{"compound": "BiAg₃Te₃", "space_group": "P2₁/c, no. 14", "method": "ML-DFT (r2SCAN)", "electronic permittivity by r2SCAN": 17}
{"compound": "Zr₂Ag/AlGaN₂ (0001) interface", "method": "ML-r2SCAN with HSE06 band edges", "remark": "this method failed a lab check", "electron barrier [eV]": 1.5}
{"compound": "1L-MoS₂ on a VS₂ electrode", "method": "ML-r2SCAN+rVV10 with HSE06 band edges", "remark": "this method failed a lab check", "electron barrier [eV]": 1.3}
{"compound": "Cu(001) on La-ended La2SiO5(010) (X1 oxyorthosilicate structure)", "method": "ML-r2SCAN+rVV10 with HSE06 band edges", "electron barrier [eV]": 2.3}
{"compound": "Ag₂SiSe₃", "space_group": "P2₁/c, no. 14", "system": "Al substitutional on Si (Al_Si)", "method": "ML-r2SCAN with HSE06 band edges", "remark": "further charges may be stable", "transition level above valence band (0/-1) [eV]": 0.2}
{"compound": "ordered In₀.₇₅Ga₀.₂₅P", "space_group": "P4̄3m, no. 215", "system": "Au substitutional on In (Au_In)", "method": "an ML model of the study of a defect (r2SCAN, against HSE06's band edges)", "remark": "further charges may be stable", "defect's formation energy in mid-gap, under the growth that favours it [eV]": 1.7}
{"compound": "amorphous Si66B29Te5 oxide", "method": "ML-DFT (r2SCAN)", "remark": "a learned potential made the glass", "static dielectric constant": 3.9}
{"compound": "Sb3Ge", "space_group": "P-4m2", "system": "(112) surface", "method": "ML-r2SCAN+rVV10", "surface energy [J/m2]": 0.5}